crystal & symmetry & theory & remark & result \\
\hline
Ni(001)/SrF2(111) stack & - & ML-r2SCAN+rVV10 with HSE06 band edges & - & electron barrier 3.34 eV \\
La5Si3 on In2AsP(110) & - & ML-r2SCAN with HSE06 band edges & this method failed a lab check & electron barrier -0.13 eV \\
MgZrCu10 & Pmmm, No. 47 & ML-DFT-r2SCAN & - & predicted band gap 0.00 eV \\
film of fcc Ag(110) on hexagonal Mg3BN3(10-10) & - & ML-r2SCAN+rVV10 with HSE06 band edges & this method failed a lab check & electron barrier 1.14 eV \\